Q: What does ML-r²SCAN give for C₄H₆O₇Sr (P2₁)?
A: The isotope-pure κph at T = 300 K, averaged over directions (BTE, r2SCAN) is 1.43 W m-1 K-1.

Q: What does ML-r2SCAN+rVV10 give for Cu2 S2 Sn1 Te2 Zn1 (C2)?
A: The isotope-pure κph at T = 300 K, averaged over directions (BTE, r2SCAN) is 6.9 W m-1 K-1.

Task: estimate the ML-r2SCAN+rVV10 result for Ag2 Cd1 Se2 Si1 Te2 (C2).
Answer: isotope-pure κph at T = 300 K, averaged over directions (BTE, r2SCAN) 0.49 W m-1 K-1

Q: What does ML-r²SCAN give for Be3 N4 W1 (Pmn2₁) (temperature: 300)?
A: The isotope-pure κph at T = 300 K, averaged over directions (BTE, r2SCAN) is 34 W m-1 K-1.

Task: estimate the ML-r2SCAN+rVV10 result for Cl5 O1 Os1 Rb2 (I4mm) (temp. 300 K).
Answer: lattice thermal conductivity κ_pure of isotopically pure material 0.71 W m-1 K-1

Task: estimate the ML-r2SCAN+rVV10 result for Li1 Mg2 Na2 S6 Sb1 (P1) (temp. 300 K).
Answer: lattice thermal conductivity κ_pure of isotopically pure material 1.31 W m-1 K-1

Task: estimate the ML-r2SCAN+U result for Ca3Co3(TeO6)(PO4)2 (P321) (at 300 K).
Answer: lattice thermal conductivity κ_pure of isotopically pure material 1.05 W m-1 K-1

Q: What does ML-r²SCAN give for C₂H₂K₂N₈O₅ (Pnna) (temp. 300 K)?
A: The lattice thermal conductivity κ_pure of isotopically pure material is 0.93 W m-1 K-1.

Task: estimate the ML-r²SCAN result for Co1 Nb1 O4 (I4₁md) (temp. 300 K).
Answer: lattice thermal conductivity κ_pure of isotopically pure material 10.1 W m-1 K-1

Task: estimate the ML-r²SCAN result for BaCa(O2)2 (C2).
Answer: isotope-pure κph at T = 300 K, averaged over directions (BTE, r2SCAN) 2.97 W m-1 K-1

Task: estimate the ML-r²SCAN result for As1 Ga1 Na2 Se5 (Pna2₁) (temp. 300 K).
Answer: lattice thermal conductivity κ_pure of isotopically pure material 0.42 W m-1 K-1

Q: What does ML-r2SCAN+rVV10 give for Be3 Mg1 S2 Se2 (P4̄3m)?
A: The isotope-pure κph at T = 300 K, averaged over directions (BTE, r2SCAN) is 34 W m-1 K-1.

Q: What does ML-r2SCAN+rVV10 give for Ge1 Na2 Te4 Zn1 (I4̄2m) (temp. 300 K)?
A: The lattice thermal conductivity κ_pure of isotopically pure material is 0.77 W m-1 K-1.

Q: What does ML-r²SCAN give for Ga12 K4 P10 Zn1 (I4̄3m) (temperature: 300)?
A: The isotope-pure κph at T = 300 K, averaged over directions (BTE, r2SCAN) is 5.4 W m-1 K-1.

Task: estimate the ML-r2SCAN+rVV10 result for MgAl2Te4 (I-4) (at 300 K).
Answer: lattice thermal conductivity κ_pure of isotopically pure material 5.1 W m-1 K-1

Task: estimate the ML-r2SCAN+rVV10 result for Ag2 Mg1 Si1 Te4 (I4̄2m).
Answer: isotope-pure κph at T = 300 K, averaged over directions (BTE, r2SCAN) 1.02 W m-1 K-1

Task: estimate the ML-r²SCAN result for Al1 In1 Mg1 O4 (Cmcm) (temp. 300 K).
Answer: lattice thermal conductivity κ_pure of isotopically pure material 19.2 W m-1 K-1

Task: estimate the ML-r²SCAN result for Al3 B4 In1 O12 (R32) (temp. 300 K).
Answer: lattice thermal conductivity κ_pure of isotopically pure material 11.0 W m-1 K-1

Task: estimate the ML-r2SCAN+U result for KAcMgO3 (Cmce) (at 300 K).
Answer: lattice thermal conductivity κ_pure of isotopically pure material 2.66 W m-1 K-1

Task: estimate the ML-r2SCAN+rVV10 result for As4 Sn1 Te7 (P3̄m1) (temperature: 300).
Answer: isotope-pure κph at T = 300 K, averaged over directions (BTE, r2SCAN) 1.13 W m-1 K-1

Q: What does ML-r²SCAN give for La2YB3O9 (C2/c) (at 300 K)?
A: The lattice thermal conductivity κ_pure of isotopically pure material is 2.34 W m-1 K-1.

Task: estimate the ML-r²SCAN result for Hg3 In2 O21 V6 (P6₃/mcm) (temp. 300 K).
Answer: lattice thermal conductivity κ_pure of isotopically pure material 1.34 W m-1 K-1

Q: What does ML-r2SCAN+rVV10 give for Cr1 N2 Se2 (P2/c) (temperature: 300)?
A: The isotope-pure κph at T = 300 K, averaged over directions (BTE, r2SCAN) is 6.2 W m-1 K-1.

Task: estimate the ML-r²SCAN result for B5 H2 K1 O12 Yb2 (P2₁2₁2) (temp. 300 K).
Answer: lattice thermal conductivity κ_pure of isotopically pure material 1.81 W m-1 K-1